# Surrogate-model predictions for known or invented materials (not first-principles results)

1. P63/mmc Hf3Al3C5(0001) on F-43m GaAs(100): ML-r2SCAN+rVV10 (remark: this method failed a lab check) separation work 2.13 J m⁻²
2. Fm-3m YP(100) on P4/mbm W3Si2(100), fit 2: ML-r2SCAN+rVV10 (remark: this method failed a lab check) separation work 1.86 J m⁻²
3. fcc gold(111) on top of monoclinic AlGa3N4(010) [wurtzite (11-20)]: ML-r2SCAN+rVV10 (remark: this method failed a lab check) separation work 1.35 J m⁻²
4. zircon-type terbium arsenate (100) on top of tetragonal cesium azide (110): ML-r2SCAN+rVV10 (remark: this method failed a lab check) separation work 0.32 J m⁻²
5. P42/mnm RuO2(110) on Fm-3m Li3Sb(111): ML-r2SCAN+rVV10 (remark: this method failed a lab check) separation work 2.08 J m⁻²
6. hexagonal cadmium(0001) on top of monoclinic bismuth vanadate (010): ML-r2SCAN+rVV10 (remark: this method failed a lab check) separation work 0.57 J m⁻²
7. tetragonal AlInAs2(100) [zincblende (110)] on top of orthorhombic barium zinc oxysulfide (010): ML-r2SCAN+rVV10 (remark: this method failed a lab check) separation work 0.68 J m⁻²
8. I4/mmm In(101) on Fm-3m YH2(110): ML-r2SCAN+rVV10 (remark: this method failed a lab check) separation work 1.38 J m⁻²
9. γ′-Cu3Al(001) on top of cubic Laves phase PrPt2(111): ML-r2SCAN+rVV10 (remark: this method failed a lab check) separation work 3.05 J m⁻²
10. cubic barium zirconate (110) on top of rhombohedral barium hexafluoronickelate(IV) (11-20): ML-r2SCAN+rVV10 (remark: this method failed a lab check) separation work 1.09 J m⁻²
11. R-3m MgB9N(10-11) on P41212 SiO2(101): ML-r2SCAN+rVV10 (remark: this method failed a lab check) separation work 2.86 J m⁻²
12. hexagonal silicon nitride (10-10) on top of orthorhombic Sr3GeO(010): ML-r2SCAN+rVV10 (remark: this method failed a lab check) separation work 2.43 J m⁻²
13. orthorhombic calcium orthostannate (010) on top of hexagonal tungsten carbide (10-10): ML-r2SCAN+rVV10 (remark: this method failed a lab check) separation work 1.98 J m⁻²
14. I4/mmm Ba2ZrS4(001) on P-4m2 InGaP2(100) [zincblende (110)]: ML-r2SCAN+rVV10 (remark: this method failed a lab check) separation work 0.54 J m⁻²
15. orthorhombic molybdenum trioxide (100) on top of perovskite calcium stannate (010): ML-r2SCAN+rVV10 (remark: this method failed a lab check) separation work 0.55 J m⁻²
16. orthorhombic Cu2SnTe3(010) on top of fcc copper(100), lattice match 2: ML-r2SCAN+rVV10 (remark: this method failed a lab check) separation work 1.42 J m⁻²
17. rock-salt potassium hydride (100) on top of rhombohedral BiAlO3(11-20): ML-r2SCAN+rVV10 (remark: this method failed a lab check) separation work 0.89 J m⁻²
18. hexagonal magnesium(0001) on top of monoclinic vanadium pentoxide (001): ML-r2SCAN+rVV10 (remark: this method failed a lab check) separation work 4.04 J m⁻²
19. monoclinic Ag2SiS3(001) on top of rhombohedral indium fluoride (01-12): ML-r2SCAN+rVV10 (remark: this method failed a lab check) separation work 0.48 J m⁻²
20. P21/c La2SiO5(010) on Fd-3m C(111): ML-r2SCAN+rVV10 (remark: this method failed a lab check) separation work 1.80 J m⁻²
21. rhombohedral MgPSe3(0001) on top of orthorhombic zinc orthostannate (001) [spinel (100)]: ML-r2SCAN+rVV10 (remark: this method failed a lab check) separation work 0.43 J m⁻²
22. I4/mcm W5Si3(110) on P63/mmc Ru(0001): ML-r2SCAN+rVV10 (remark: this method failed a lab check) separation work 5.37 J m⁻²
23. L10 platinum manganese (101) on top of CdPdF6(01-12) [R-3]: ML-r2SCAN+rVV10 (remark: this method failed a lab check) separation work 2.41 J m⁻²
24. hexagonal InGaO3(0001) on top of cubic LaMg(100): ML-r2SCAN+rVV10 (remark: this method failed a lab check) separation work 3.96 J m⁻²
25. Pm-3m HoHg(111) on P4/nmm PrOBr(001): ML-r2SCAN+rVV10 (remark: this method failed a lab check) separation work 0.50 J m⁻²
26. rhombohedral Ca2PI(10-14) on top of cubic titanium carbide (100): ML-r2SCAN+rVV10 (remark: this method failed a lab check) separation work 0.85 J m⁻²
27. tetragonal titanium aluminide (101) on top of cobalt arsenide (110) [F-43m], lattice match 2: ML-r2SCAN+rVV10 (remark: this method failed a lab check) separation work 3.01 J m⁻²
28. rhombohedral bismuth(01-12) on top of cubic Mo3Ge(111): ML-r2SCAN+rVV10 (remark: this method failed a lab check) separation work 2.71 J m⁻²
29. Heusler Co2MnGe(111) on top of cubic gallium arsenide (110): ML-r2SCAN+rVV10 (remark: this method failed a lab check) separation work 2.68 J m⁻²
30. rhombohedral cadmium chloride (0001) on top of zinc-blende aluminum antimonide (111)B: ML-r2SCAN+rVV10 (remark: this method failed a lab check) separation work 0.18 J m⁻²
31. Fm-3m Ar(100) on I-42m Cu2HgSiTe4(103): ML-r2SCAN+rVV10 (remark: this method failed a lab check) separation work 0.12 J m⁻²
32. cubic lanthanum phosphide (100) on top of monoclinic gallium(III) selenide (010): ML-r2SCAN+rVV10 (remark: this method failed a lab check) separation work 0.67 J m⁻²